{"formula": "K2SrZn2O4", "sg": "No. 12", "xc": "ML-r2SCAN shifted to the HSE06 gap", "estimated absorption onset relative to the band gap [eV]": 0.078}
{"formula": "Ti10Cu7Ni6Sb12P", "sg": "No. 160", "xc": "ML-DFT-r2SCAN", "magnitude of the spin polarization at the Fermi level [%]": 2.6}
{"formula": "Ag2FeAlO4", "sg": "No. 164", "case": "evaluated at temperature T = 300 K", "xc": "ML-r2SCAN+U", "lattice thermal conductivity along the c axis [W/m-K]": 31.5}
{"formula": "Sr2MnF6", "sg": "No. 14", "xc": "ML-DFT-r2SCAN", "K/μ": 2.03}
{"formula": "La5Ni6Au11", "sg": "Cmmm", "xc": "ML-DFT-r2SCAN", "minimum Drude plasma frequency over polarization directions [eV]": 2.17}
{"formula": "Sc8Al3Sn6Ge", "sg": "Immm", "xc": "ML-DFT-r2SCAN", "lateral contraction ratio ν": 0.257}
{"formula": "Ca2EuSbO6", "sg": "P21/c", "xc": "ML-DFT-HSE06", "optical refractive index": 1.91}
{"formula": "YGa7N8", "sg": "No. 8", "case": "W_Y, in the growth limit that most favours this defect", "xc": "ML-r2SCAN with HSE06 band edges", "remark": "further charges may be stable", "E_form at the VBM (q = -1) [eV]": 5.09}
{"formula": "KVO(AsO4)", "sg": "No. 33", "xc": "ML-r2SCAN+U shifted to the HSE06 gap", "ideal solar cell efficiency for a 0.5 μm thick absorber with direct absorption only [%]": 1.6}
{"formula": "NbAl2Sn", "sg": "No. 194", "xc": "ML-DFT-r2SCAN", "r.m.s. Fermi speed [×10⁵ m/s]": 5.59}
{"formula": "Sc3SbSe6", "sg": "No. 11", "xc": "ML-r2SCAN+rVV10", "estimated rate of change of the minimum vertical gap with the natural logarithm of volume [eV]": 1.22}
{"formula": "MnFe5Se3O12F11", "sg": "No. 2", "xc": "ML-r2SCAN+U and HSE06", "vibrational frequency with the highest IR intensity [1/cm]": 717}
{"formula": "AgMgGaF6", "sg": "No. 163", "case": "evaluated at temperature T = 300 K", "xc": "ML-DFT-r2SCAN", "median speed of heat-carrying phonons [km/s]": 1.83}
{"formula": "PdTiSiO5", "sg": "Cc", "xc": "ML-DFT-r2SCAN", "max. energy harvesting FoM [GPa]": 8.34}
{"formula": "Cs2BaF4", "sg": "I-42d", "xc": "ML-r2SCAN+U and HSE06", "IR intensity of the most intense mode [km/mol]": 413}
{"formula": "lutetium phosphate (LuPO4)", "sg": "No. 63", "case": "evaluated at temperature T = 300 K", "xc": "ML-DFT-r2SCAN", "percent 4-phonon contribution to τ⁻¹ of heat-carrying phonons": 6.9}